ML-r2SCAN gives Cd₂O₂F₂ (space group C2/m, No. 12) a vib. free energy (1000 K) of -327 meV per atom.
ML-r2SCAN predicts that BeCdO2 (space group Cm) has a vib. free energy (1000 K) of -189 meV per atom.
ML-r2SCAN+rVV10 gives MgYbK₂Sb₂ (space group P4̄m2, No. 115) a vib. free energy (1000 K) of -503 meV per atom.
ML-r2SCAN predicts that Ga₂Sr₃S₆ (space group C2/c, No. 15) has a vib. free energy (1000 K) of -386 meV per atom.
ML-r2SCAN+U+rVV10 gives CuCrF5 (space group C2/m) a vib. free energy (1000 K) of -257 meV per atom.
ML-r2SCAN predicts that Ba2CaTeO6 (space group I4/m) has a vib. free energy (1000 K) of -275 meV per atom.
ML-r2SCAN+rVV10 gives C25H31O2Rh (space group P1) a vib. free energy (1000 K) of 44 meV per atom.
ML-r2SCAN predicts that Ta₄MnSe₈ (space group P6₃/mmc, No. 194) has a vib. free energy (1000 K) of -398 meV per atom.
ML-r2SCAN predicts that YTi4Ru5 (space group P4/mmm) has a vib. free energy (1000 K) of -339 meV per atom.
ML-r2SCAN gives NbSnScO₆ (space group P4₂nm, No. 102) a vib. free energy (1000 K) of -194 meV per atom.
ML-r2SCAN gives YSc3S6 (space group P21/m) a vib. free energy (1000 K) of -316 meV per atom.
ML-r2SCAN predicts that FeThSi (space group P6̄m2, No. 187) has a vib. free energy (1000 K) of -399 meV per atom.
ML-r2SCAN predicts that BeMg₁₅O₁₆ (space group P4/mmm, No. 123) has a vib. free energy (1000 K) of -142 meV per atom.
ML-r2SCAN predicts that LiRbSi₂O₅ (space group P2₁, No. 4) has a vib. free energy (1000 K) of -175 meV per atom.
ML-r2SCAN+U predicts that PdCoZnO₄ (space group Imma, No. 74) has a vib. free energy (1000 K) of -209 meV per atom.
ML-r2SCAN+U+rVV10 predicts that NbO₅S (space group Pnnm, No. 58) has a vib. free energy (1000 K) of -162 meV per atom.
ML-r2SCAN gives Al₁₆Pd₇Sc₆ (space group Fm3̄m, No. 225) a vib. free energy (1000 K) of -327 meV per atom.
ML-r2SCAN+rVV10 gives TbH₂Cl (space group R3̄m, No. 166) a vib. free energy (1000 K) of -138 meV per atom.
ML-r2SCAN+rVV10 predicts that tellurium disulfide (TeS₂) (space group C2/m, No. 12) has a vib. free energy (1000 K) of -418 meV per atom.
ML-r2SCAN gives Ni₃ZnB₄O₁₀ (space group P1, No. 1) a vib. free energy (1000 K) of -124 meV per atom.
ML-r2SCAN+U gives CoMgBa₃O₆ (space group C2/c, No. 15) a vib. free energy (1000 K) of -270 meV per atom.
ML-r2SCAN predicts that Al2(W2O5)(WO3)2 (space group Pc) has a vib. free energy (1000 K) of -165 meV per atom.
ML-r2SCAN predicts that LaPuMg2Sn2 (space group Pmn21) has a vib. free energy (1000 K) of -470 meV per atom.
ML-r2SCAN predicts that BiSn₂NaK₂O₅ (space group I4̄, No. 82) has a vib. free energy (1000 K) of -350 meV per atom.